Estimated by a model fitted to DFT

ML-HSE06 gives a substitutional O impurity at the C site adjacent to a substitutional Al impurity at the C site in 3C-silicon carbide in F-43m a binding energy (Fermi energy at the valence band edge, positive means attraction) of -0.45 eV. surrogate HSE06 predicts that substitutional Zn adjacent to substitutional As in diamond (carbon) has a binding energy (As(C)• + Zn(C)′′ -> (As(C)-Zn(C))′, positive means attraction) of 1.85 eV. ML-predicted HSE06 gives Au on Si's site next to interstitial Cu in diamond cubic Si in Fd-3m a binding energy (Au(Si)′ + Cuᵢ• -> (Au(Si)-Cuᵢ)×, positive means attraction) of 0.87 eV. ML-predicted HSE06 predicts that a Cu interstitial adjacent to a substitutional Sn impurity at the Al site in α-aluminum oxide in R-3c has a binding energy (Sn(Al)• + Cuᵢ••• -> (Sn(Al)-Cuᵢ)••••, positive means attraction) of -1.39 eV. ML-HSE06 predicts that a Li interstitial adjacent to a Co interstitial in hexagonal gallium nitride has a binding energy (neutral pair from neutral constituents, positive means attraction) of -0.18 eV. ML-HSE06 gives a F interstitial adjacent to a substitutional W impurity at the Al site in rhombohedral LAO a binding energy (Fermi energy at the conduction band edge, positive means attraction) of 0.22 eV. ML-HSE06 predicts that a substitutional Sn impurity at the Al site adjacent to a substitutional Mn impurity at the Al site in wurtzite aluminum nitride in P6₃mc has a binding energy (Mn(Al)• + Sn(Al)• -> (Mn(Al)-Sn(Al))••, positive means attraction) of -0.43 eV. ML-predicted HSE06 gives a vacancy of W next to interstitial F in 2H-WS2 in P63/mmc a binding energy (neutral pair from neutral constituents, positive means attraction) of 0.95 eV. estimated HSE06 predicts that a C interstitial adjacent to a substitutional Sn impurity at the In site in ZB indium phosphide has a binding energy (Fermi energy at the valence band edge, positive means attraction) of -0.58 eV. estimated HSE06 predicts that a substitutional Sc impurity at the Hf site adjacent to a substitutional Nb impurity at the Hf site in o-hafnia in Pca2₁ has a binding energy (Nb(Hf)• + Sc(Hf)× -> (Nb(Hf)-Sc(Hf))•, positive means attraction) of 0.11 eV. ML-estimated HSE06 gives a substitutional Mo impurity at the Ga site adjacent to a substitutional Mo impurity at the Ga site in β-gallium(III) oxide in C2/m a binding energy (Mo(Ga)• + Mo(Ga)• -> (Mo(Ga)-Mo(Ga))••, positive means attraction) of -0.3 eV. estimated HSE06 gives a H interstitial adjacent to a substitutional Y impurity at the Si site in sinoite (disilicon dinitride oxide) a binding energy (Y(Si)′ + Hᵢ′ -> (Y(Si)-Hᵢ)′′, positive means attraction) of -0.29 eV. ML-estimated HSE06 gives a substitutional Hf impurity at the Ga site adjacent to a substitutional Ba impurity at the Ga site in cubic gallium arsenide a binding energy (neutral pair from neutral constituents, positive means attraction) of 1.39 eV. estimated HSE06 gives Ca on In's site next to interstitial vanadium (V, which isn't a vacancy) in bixbyite In2O3 in Ia-3 a binding energy (Ca(In)′ + vanadiumᵢ••• -> (Ca(In)-vanadiumᵢ)••, positive means attraction) of 1.64 eV. estimated HSE06 gives a Cr interstitial adjacent to a missing O atom in monoclinic zirconium dioxide in P2₁/c a binding energy (V(O)• + Crᵢ• -> (V(O)-Crᵢ)••, positive means attraction) of 0.82 eV. ML-estimated HSE06 predicts that a missing Zn atom adjacent to a substitutional Ca impurity at the Zn site in IGZO in P2/m (an ordered alloy) has a binding energy (neutral pair from neutral constituents, positive means attraction) of 0.36 eV.